ML estimates:

Calculations on the In<sub>0.25</sub>Ga<sub>0.75</sub>Sb/Hg<sub>0.125</sub>Mg<sub>0.875</sub>Te heterojunction grown on In<sub>0.625</sub>Al<sub>0.375</sub>Sb(001) with ML-HSE06+SOC (remark: this method failed a lab check) yield a valence band offset E<sub>v</sub>(In<sub>0.25</sub>Ga<sub>0.75</sub>Sb) − E<sub>v</sub>(Hg<sub>0.125</sub>Mg<sub>0.875</sub>Te) of 1.32 eV.
With ML-r2SCAN meta-GGA, we obtain for CaSr deposited on a-ZrO<sub>2</sub>, with 7 interfacial O atoms per nm² (remark: a learned potential made the glass) a work of adhesion W<sub>ad</sub> for rigid separation of 3.49 J m-2.
With ML-RPBE, we obtain for the (10-1) surface plane of AuY<sub>6</sub>Te<sub>5</sub> (C2/m) a H adsorption energy (RPBE) of -0.21 eV.
Calculations on the Mo-terminated MoB<sub>2</sub>(0001)–Tl(0001) interface with ML-r2SCAN+rVV10 (remark: this method failed a lab check) yield an interface separation energy of 2.32 J m-2.
With ML-r2SCAN+rVV10, we obtain for bilayer NiCuP2Se6 (remark: this method failed a lab check) a separation energy per unit area of 0.285 J m-2.
Calculations on Mo-doped Al at 650 K with ML-r2SCAN meta-GGA yield a segregation free energy at grain boundaries (ΔF<sub>seg</sub>) of -0.34 eV.
With ML-r2SCAN+rVV10, we obtain for 2L-VTcSe<sub>3</sub> (remark: this method failed a lab check) a separation energy per unit area of 0.359 J m-2.
Calculations on Ca<sub>0.6</sub>Si<sub>0.4</sub>O<sub>0.73</sub>N<sub>0.45</sub> glass with an ML model of a learned potential yield a specific mass of 3.25 g/cc.
With ML-HSE06+SOC, we obtain for the In<sub>0.5</sub>Al<sub>0.5</sub>As<sub>0.8125</sub>Sb<sub>0.1875</sub>/InP heterojunction grown on GaAs(001) (remark: this method failed a lab check) a valence band offset E<sub>v</sub>(In<sub>0.5</sub>Al<sub>0.5</sub>As<sub>0.8125</sub>Sb<sub>0.1875</sub>) − E<sub>v</sub>(InP) of 0.55 eV.
With ML-r2SCAN+rVV10 with HSE06 band edges, we obtain for Na<sub>3</sub>As(0001)/hexagonal GaN(10-10) a valence band offset E<sub>v</sub>(Na<sub>3</sub>As) − E<sub>v</sub>(GaN) of 1.43 eV.
Calculations on MnZn<sub>2</sub>Cl<sub>6</sub> (C2/c) with ML-r2SCAN+U+rVV10 yield an effective mass (holes) of 7.1 m0.
Calculations on orthorhombic Ge(PO4)F (Pnma) with ML-r2SCAN meta-GGA yield an effective mass (holes) of 3.15 m0.
With ML-r2SCAN meta-GGA, we obtain for the (310) surface plane of BiPt<sub>5</sub>Ni (P4/mmm) a work function φ of 4.85 eV.
Calculations on Sb<sub>2</sub>Ga<sub>3</sub>N<sub>3</sub>Te<sub>2</sub>S (P321) with ML-r2SCAN+rVV10 yield a modulus of rigidity of 26.5 GPa.
With ML-r2SCAN meta-GGA, we obtain for the (102) surface plane of Cu<sub>5</sub>Zn<sub>5</sub>Mg<sub>4</sub>Si<sub>6</sub> (P4/nmm) a work function φ of 4.22 eV.
With ML-r2SCAN with hybrid band edges, we obtain for amorphous La0.9Al0.1O1.5 on GaN (remark: a learned potential made the glass; this method failed a lab check) a conduction band offset (CBO, barrier for electrons) of 1.82 eV.
Calculations on Ge diffusion via vacancies in Al<sub>2</sub>La<sub>3</sub>Ge<sub>4</sub> (C2/m) (path: the easiest) with ML-r2SCAN on a learned potential's paths yield a migration barrier of 0.78 eV.
Calculations on (Pm,Th)O<sub>x</sub>-inserted amorphous SiO<sub>2</sub>/HfO<sub>2</sub> (inserted cations: 75% Pm, 25% Th) with ML-r2SCAN meta-GGA (remark: a learned potential made the glass; this method failed a lab check; the HfO2 is largely crystalline) yield a shift in threshold voltage of -0.496 V.
With ML-r2SCAN meta-GGA, we obtain for NiCuAl<sub>4</sub>O<sub>8</sub> (P2<sub>1</sub>/m) (remark: without LO-TO splitting) a highest Γ-point phonon frequency of 812 cm⁻¹.
Calculations on amorphous Mo59W33B8 with ML-r2SCAN meta-GGA (remark: a learned potential made the glass) yield a gravimetric density of 12.84 g/cc.
Calculations on the (001) surface plane of NbZrLi<sub>3</sub>Te<sub>2</sub>O<sub>12</sub> (P1) (from the bulk band edges) with ML-r2SCAN meta-GGA yield an ionisation energy of 7.60 eV.
Calculations on the (010) surface plane of Ta<sub>2</sub>Bi<sub>4</sub>O<sub>11</sub> (P-1) (from the bulk band edges) with ML-r2SCAN meta-GGA yield an ionisation energy of 5.52 eV.
With ML-HSE06 hybrid DFT, we obtain for B on Ge's site in In2GeSe (I-42d) (remark: further charges may be stable) a charge-state transition level (-/0) referenced to the VBM of 0.04 eV.
Calculations on the (100) surface of Na3U4O12 (Im-3) with ML-r2SCAN meta-GGA yield a surface energy σ of 0.89 J m-2.